crystal & space group & case & functional & remark & formation energy with the Fermi level at midgap [eV] \\
\hline
CoO$_4$V & F-43m & O$_{i}$ defect, in the growth limit that most favours this defect & ML-r2SCAN with HSE06 band edges & further charges may be stable & 2.04 \\
O$_3$SrZn$_2$ & Immm & La$_{Sr}$ defect, in the growth limit that most favours this defect & ML-r2SCAN with HSE06 band edges & further charges may be stable & -0.26 \\